TaC(100)–single-layer PtTe2 interface / ML-r2SCAN+rVV10 / energy per unit area to separate the interface into unrelaxed slabs 0.96 J m-2